{"formula": "C10H12Cl2CuO6", "sg": "C2/c", "xc": "ML-r2SCAN shifted to the HSE06 gap + SOC", "direct absorption edge (α = 10 μm⁻¹) [eV]": 4.13}
{"formula": "BiCsSe3Sn", "sg": "P21/m", "xc": "ML-r2SCAN+rVV10 shifted to the HSE06 gap", "direct absorption edge (α = 10 μm⁻¹) [eV]": 2.26}
{"formula": "Na3Pu2Te6Y", "sg": "C2/m", "xc": "ML-r2SCAN+rVV10 shifted to the HSE06 gap", "direct absorption edge (α = 10 μm⁻¹) [eV]": 2.70}
{"formula": "C8H16Br2O2Po", "sg": "C2/c", "xc": "ML-r2SCAN+rVV10 shifted to the HSE06 gap", "direct absorption edge (α = 10 μm⁻¹) [eV]": 4.24}
{"formula": "MgO3RbTl", "sg": "P-1", "xc": "ML-r2SCAN+U shifted to the HSE06 gap", "direct absorption edge (α = 10 μm⁻¹) [eV]": 3.41}
{"formula": "BaLiMnO6Sb", "sg": "Pc", "xc": "ML-r2SCAN+U shifted to the HSE06 gap", "direct absorption edge (α = 10 μm⁻¹) [eV]": 4.06}
{"formula": "MoO33Ta12", "sg": "C2", "xc": "ML-r2SCAN shifted to the HSE06 gap", "direct absorption edge (α = 10 μm⁻¹) [eV]": 4.97}
{"formula": "C16H30Ta4O2S2", "sg": "P-1", "xc": "ML-r2SCAN+rVV10 shifted to the HSE06 gap", "direct absorption edge (α = 10 μm⁻¹) [eV]": 3.30}
{"formula": "C7H6P2S", "sg": "P21/m", "xc": "ML-r2SCAN+rVV10 shifted to the HSE06 gap", "direct absorption edge (α = 10 μm⁻¹) [eV]": 4.10}
{"formula": "Cd3Te2S", "sg": "Cc", "xc": "ML-r2SCAN+rVV10 shifted to the HSE06 gap", "direct absorption edge (α = 10 μm⁻¹) [eV]": 2.91}
{"formula": "Cs3LaO6Sb2", "sg": "P-3m1", "xc": "ML-r2SCAN shifted to the HSE06 gap", "direct absorption edge (α = 10 μm⁻¹) [eV]": 4.32}
{"formula": "O7Sr3Tc2", "sg": "I4/mmm", "xc": "ML-r2SCAN shifted to the HSE06 gap", "direct absorption edge (α = 10 μm⁻¹) [eV]": 3.32}
{"formula": "Cs2Np2PaSe6", "sg": "C2/m", "xc": "ML-r2SCAN+rVV10 shifted to the HSE06 gap", "direct absorption edge (α = 10 μm⁻¹) [eV]": 2.44}
{"formula": "ClF4Fr", "sg": "C2/c", "xc": "ML-r2SCAN shifted to the HSE06 gap", "direct absorption edge (α = 10 μm⁻¹) [eV]": 6.30}
{"formula": "F4H6In10N2O2", "sg": "P-1", "xc": "ML-r2SCAN+rVV10 shifted to the HSE06 gap", "direct absorption edge (α = 10 μm⁻¹) [eV]": 2.62}
{"formula": "C18H24Cl2N4O2", "sg": "P-1", "xc": "ML-r2SCAN+rVV10 shifted to the HSE06 gap", "direct absorption edge (α = 10 μm⁻¹) [eV]": 4.14}
{"formula": "AcClCuO6", "sg": "C2", "xc": "ML-r2SCAN shifted to the HSE06 gap", "direct absorption edge (α = 10 μm⁻¹) [eV]": 3.84}
{"formula": "Cl5MnTl2", "sg": "I4mm", "xc": "ML-r2SCAN+U+rVV10 shifted to the HSE06 gap", "direct absorption edge (α = 10 μm⁻¹) [eV]": 2.00}
{"formula": "Ca3CuO13S2Tl2", "sg": "R-3m", "xc": "ML-r2SCAN shifted to the HSE06 gap", "direct absorption edge (α = 10 μm⁻¹) [eV]": 3.76}
{"formula": "Ba4Ga8O21V2", "sg": "P-31m", "xc": "ML-r2SCAN shifted to the HSE06 gap", "direct absorption edge (α = 10 μm⁻¹) [eV]": 4.75}
{"formula": "C6H11ClBiO2Y", "sg": "P-1", "xc": "ML-r2SCAN+rVV10 shifted to the HSE06 gap", "direct absorption edge (α = 10 μm⁻¹) [eV]": 4.90}
{"formula": "Br12CsRa2Rb3", "sg": "P21", "xc": "ML-r2SCAN+rVV10 shifted to the HSE06 gap", "direct absorption edge (α = 10 μm⁻¹) [eV]": 2.97}
{"formula": "LiCsOsCl6", "sg": "P1", "xc": "ML-r2SCAN+rVV10 shifted to the HSE06 gap", "direct absorption edge (α = 10 μm⁻¹) [eV]": 2.60}
{"formula": "AlHf2O7Tl", "sg": "Cc", "xc": "ML-r2SCAN+rVV10 shifted to the HSE06 gap", "direct absorption edge (α = 10 μm⁻¹) [eV]": 4.14}
{"formula": "I2Mg3Te2", "sg": "P-3m1", "xc": "ML-r2SCAN+rVV10 shifted to the HSE06 gap", "direct absorption edge (α = 10 μm⁻¹) [eV]": 3.92}
{"formula": "CoFeO5V", "sg": "Cmc21", "xc": "ML-r2SCAN+U shifted to the HSE06 gap", "direct absorption edge (α = 10 μm⁻¹) [eV]": 3.38}
{"formula": "Cu3Y4O12", "sg": "R-3", "xc": "ML-r2SCAN+U shifted to the HSE06 gap", "direct absorption edge (α = 10 μm⁻¹) [eV]": 1.60}
{"formula": "Ag2Mn(CO3)2", "sg": "R-3", "xc": "ML-r2SCAN+U shifted to the HSE06 gap", "direct absorption edge (α = 10 μm⁻¹) [eV]": 5.14}
{"formula": "Na3Sr2Al6O12F", "sg": "P63/m", "xc": "ML-r2SCAN shifted to the HSE06 gap", "direct absorption edge (α = 10 μm⁻¹) [eV]": 7.26}
{"formula": "AgFNiO4S", "sg": "P-1", "xc": "ML-r2SCAN+U shifted to the HSE06 gap", "direct absorption edge (α = 10 μm⁻¹) [eV]": 5.94}
{"formula": "AgCrCu6Hf4S13", "sg": "C2/m", "xc": "ML-r2SCAN shifted to the HSE06 gap + SOC", "direct absorption edge (α = 10 μm⁻¹) [eV]": 2.14}
{"formula": "As2LuO12STa", "sg": "P3221", "xc": "ML-r2SCAN shifted to the HSE06 gap", "direct absorption edge (α = 10 μm⁻¹) [eV]": 5.85}